Estimates, from a fitted model

compound | ML-estimated forbidden gap [eV]
K6Ni3Pt2O10, 1.83
Ag2Gd2Sb2S9, 1.49
KHgC3Se3N3, 3.18
B0.97Nd0.03Sb, 1.13
Cs4Bi9Cu3O17, 1.86
LuLiSe2, 2.93
BaErLiS3 [No. 12], 3.28
S0.07PbSe0.93, 0.23